# Estimates from a network trained on simulations for materials that may not exist

We ran ML-HSE06+D3 on orthorhombic LiAg<sub>4</sub>Sn<sub>2</sub>PSe<sub>6</sub>O<sub>2</sub> (Cmc2<sub>1</sub>) and found that its predicted least direct gap is 1.58 eV.